Approximate values from a learned model for materials that may not exist (not calculations)

Within ML-r²SCAN, Ba$_4$Sn$_3$VO$_{12}$ [I4/mmm] is found to have an electron effective mass m* of 8.5 m_e.